Rough figures, taken from calculations and perturbed at random

We ran approximate HSE06 on a complex of Fe substituting for Ga and substitutional O on the N site at nearest-neighbour separation in wurtzite GaN (P63mc) and found that its location of ε(+1/0) above the valence band edge is 2.32 eV. When Ar atom at an interstitial site carrying total charge 0 in BN (hexagonal) is calculated with approximate HSE06, the rate-limiting migration barrier (within the (0 0 1) plane) is 0.07 eV. We ran approximate HSE06 on a complex of an interstitial H atom and one Ti atom in place of a host Hf atom at nearest-neighbour separation in Hf0.5Zr0.5O2 in hafnia's polar orthorhombic form, with Hf and Zr in alternate (001) planes and found that its complex binding energy, Ti_Hf(-2) + H_i(-1) → Ti_Hf–H_i(-3) is 0.02 eV. We ran approximate r2SCAN on F in interstitial configuration carrying total charge -1 in Al2O3 (corundum) and found that its migration barrier (in all three dimensions) is 2.29 eV. We ran approximate HSE06 on the V_O defect with substitutional Si on the Ga site as its nearest neighbour in β-Ga2O3 (C2/m) (remark: Si_Ga–v_O(+3) has rearranged away from the named sites) and found that its binding energy of the pair in charge state +3 is -0.57 eV. When an extra Fe atom between lattice sites with Sn substituting for Si as its nearest neighbour in diamond cubic Si is calculated with approximate HSE06, the energy lowering upon pairing, Sn_Si(0) + Fe_i(+1) → Sn_Si–Fe_i(+1) is 0 eV. When the Al_Y substitutional defect as a nearest neighbour of one N atom in place of a host O atom in C-type Y2O3 is calculated with approximate HSE06, the binding energy (positive if they attract) (Fermi level at the host's own trapped hole's level) is 0.89 eV. We ran approximate HSE06 on the La_Hf-H_i complex in HfO2 (Pca21) and found that its equilibrium binding energy at the conduction band's bottom is 0.4 eV. We ran approximate HSE06 on the C_N-Li_Al complex in wurtzite AlN (remark: C_N–Li_Al can rearrange into a lower defect) and found that its E_C − ε(-1/-2) is 3.44 eV. When Mg on Si's site next to P on Si's site in α-quartz SiO2 is calculated with approximate HSE06, the binding energy (positive if they attract) (Mg_Si(-1) + P_Si(+1) → Mg_Si–P_Si(0)) is 1.65 eV. When the F_S-F_S pair in 2H-MoS2 is calculated with approximate HSE06, the binding energy of the pair in charge state 0 is 0.51 eV. When the 1NN complex of Li substituting for Mg with Na substituting for Mg in rock-salt MgO is calculated with approximate HSE06, the location of ε(0/-1) above the valence band edge is 0.89 eV.